Estimated by a model fitted to DFT

o-hafnium oxide (Pca2_1, #29), F_i-Sr_Hf associate by ML-predicted DFT-HSE06 => binding energy of the complex ((Sr_Hf-F_i)× formed from Sr_Hf× + F_i×, positive = bound) 1.5 eV